# Output of a DFT surrogate for possibly hypothetical materials

When Li6H2O2F4 (P-1) is calculated with ML-r2SCAN+rVV10, the DOS effective mass md* of the conduction band is 0.7 m0. When Bi2YAlO6 (P21/c) is calculated with ML-r²SCAN, the DOS effective mass md* of the conduction band is 0.8 m0. We ran ML-r2SCAN+rVV10 on orthorhombic K₂RbPrTaCuS₆ (Fddd, No. 70) and found that its DOS effective mass md* of the conduction band is 2.2 m0. We ran ML-r²SCAN on orthorhombic LiCuNpS₃ (Cmcm, No. 63) and found that its DOS effective mass md* of the conduction band is 5 m0. We ran ML-r²SCAN on KNdTa2O7 (P4/mmm) and found that its DOS effective mass md* of the conduction band is 1.1 m0. When monoclinic C₆H₈Cl₂N₂La (P2₁/m, No. 11) is calculated with ML-r2SCAN+rVV10, the DOS effective mass md* of the conduction band is 11 m0. We ran ML-r2SCAN+rVV10 on monoclinic C₆H₁₀Cl₂B₄ (P2₁/c, No. 14) and found that its DOS effective mass md* of the conduction band is 6 m0. We ran ML-r²SCAN on orthorhombic sodium trichloride (Pnma, No. 62) and found that its DOS effective mass md* of the conduction band is 10 m0. When Sc3Al3InRhF24 (P1) is calculated with ML-r2SCAN+U, the DOS effective mass md* of the conduction band is 11 m0. When monoclinic C₁₀H₁₂CdO₈ (C2/c, No. 15) is calculated with ML-r2SCAN+rVV10, the DOS effective mass md* of the conduction band is 7 m0. When Li6CuLa4O10 (P1) is calculated with ML-r²SCAN, the DOS effective mass md* of the conduction band is 12 m0. When hexagonal La₃InTiS₇ (P6₃, No. 173) is calculated with ML-r²SCAN, the DOS effective mass md* of the conduction band is 6 m0. We ran ML-r2SCAN+rVV10 on triclinic ZnP₂O₂F₈ (P-1, No. 2) and found that its DOS effective mass md* of the conduction band is 0.7 m0. When trigonal Ac₂As₅P₅ (P3₁12, No. 151) is calculated with ML-r²SCAN, the DOS effective mass md* of the conduction band is 0.8 m0. We ran ML-r2SCAN+U on tetragonal MnFeAlO₄ (P4₁22, No. 91) and found that its DOS effective mass md* of the conduction band is 8 m0. We ran ML-r2SCAN+rVV10 on SiTe2Se2 (P31) and found that its DOS effective mass md* of the conduction band is 1.5 m0. We ran ML-r2SCAN+U on monoclinic Ba₂Ra₂LaTlFe₄O₁₄ (Pc, No. 7) and found that its DOS effective mass md* of the conduction band is 0.9 m0. When monoclinic BaC₂O₂N₄·3H₂O (P2₁/c, No. 14) is calculated with ML-r2SCAN+rVV10, the DOS effective mass md* of the conduction band is 8 m0. We ran ML-r2SCAN+rVV10 on triclinic C₁₀H₉ZrF₂O₈ (P-1, No. 2) and found that its DOS effective mass md* of the conduction band is 9 m0. We ran ML-r2SCAN+U on B2Ni2O5 (C2/c) and found that its DOS effective mass md* of the conduction band is 18 m0. When monoclinic KLiSrBr₄ (P2₁/m, No. 11) is calculated with ML-r2SCAN+rVV10, the DOS effective mass md* of the conduction band is 0.4 m0. We ran ML-r²SCAN on BaCdAs2O7 (P-1) and found that its DOS effective mass md* of the conduction band is 0.4 m0. When hexagonal GdVO₃ (P6₃cm, No. 185) is calculated with ML-r2SCAN+U, the DOS effective mass md* of the conduction band is 2.5 m0. We ran ML-r²SCAN on monoclinic MgAsF₅ (P2₁/c, No. 14) and found that its DOS effective mass md* of the conduction band is 2.2 m0. When Rb2AgSbI6 (Fm-3m) is calculated with ML-r2SCAN+rVV10, the DOS effective mass md* of the conduction band is 0.5 m0. We ran ML-r2SCAN+rVV10 on Ag14Sn2Se9 (P-1) and found that its DOS effective mass md* of the conduction band is 0.3 m0. When orthorhombic Ba₂MgWN₄ (Pmn2₁, No. 31) is calculated with ML-r²SCAN, the DOS effective mass md* of the conduction band is 1.4 m0. When K6CuB4O10 (Cc) is calculated with ML-r²SCAN, the DOS effective mass md* of the conduction band is 17 m0. When monoclinic Sr₂Ge₃O₈ (C2/m, No. 12) is calculated with ML-r²SCAN, the DOS effective mass md* of the conduction band is 0.4 m0. When cubic Ca₂GaSbO₆ (Fm-3m, No. 225) is calculated with ML-r²SCAN, the DOS effective mass md* of the conduction band is 0.3 m0. We ran ML-r2SCAN+U on BaMnGeCO6 (P-3m1) and found that its DOS effective mass md* of the conduction band is 0.6 m0. We ran ML-r2SCAN+rVV10 on C13H17FTe2 (C2) and found that its DOS effective mass md* of the conduction band is 5 m0.